Estimates, from a fitted model

# ML-estimated lattice constant c [Å]; ML-estimated thermal conductivity k [W/(m K)]; ML-estimated volume per atom [Å³ per atom]; ML-estimated incompressibility [GPa]
rhombohedral La0.5Sr0.4Ca0.1Fe0.75Ni0.25O3 (R-3c) is 17.0 3.80 11.73 143
hexagonal LaPt0.02Cu0.98Sn (P6_3/mmc) is 8.9 3.50 24.7 66
rhombohedral SrYMnBiO6 (R-3c) is 12.9 1.44 12.91 133
tetragonal EuFeSbF (P4/nmm) is 9.5 2.31 19.87 53
hexagonal Zr2SnN (P6_3/mmc) is 14.8 24.4 17.08 157
Cu2ZnSnS0.36Se3.64 (I-4) is 11.3 2.63 22.7 62
Cd2C7O16 (P-4b2) is 8.3 2.29 13.84 24.9
rhombohedral K16Nb2OI8 (R-3) is 16.3 0.61 42.5 11.9